{"formula": "MnFeAl", "sg": "P4/nmm, tetragonal", "xc": "ML-r2SCAN", "ρ_0λ product [×10⁻¹⁶ Ω m²]": 14.8}
{"formula": "La2Pd5Zn", "sg": "I4mm, tetragonal", "xc": "ML-r2SCAN", "ρ_0λ product [×10⁻¹⁶ Ω m²]": 32.2}
{"formula": "Sr4Pd4Si", "sg": "P4_2/n, tetragonal", "xc": "ML-r2SCAN", "ρ_0λ product [×10⁻¹⁶ Ω m²]": 32.7}
{"formula": "VWRh14", "sg": "P4/mmm, tetragonal", "xc": "ML-r2SCAN", "ρ_0λ product [×10⁻¹⁶ Ω m²]": 7.5}
{"formula": "Nb18ZnGe3Bi2", "sg": "P6_3/mmc, hexagonal", "xc": "ML-r2SCAN", "ρ_0λ product [×10⁻¹⁶ Ω m²]": 19.5}
{"formula": "Ba2Pd4Sn3Sc", "sg": "P-4m2, tetragonal", "xc": "ML-r2SCAN+rVV10", "ρ_0λ product [×10⁻¹⁶ Ω m²]": 20.2}
{"formula": "Ti2InGe", "sg": "P2_1/m, monoclinic", "xc": "ML-r2SCAN", "ρ_0λ product [×10⁻¹⁶ Ω m²]": 22.6}
{"formula": "Ba6Sr8Ru", "sg": "R-3, rhombohedral", "xc": "ML-r2SCAN", "ρ_0λ product [×10⁻¹⁶ Ω m²]": 63.8}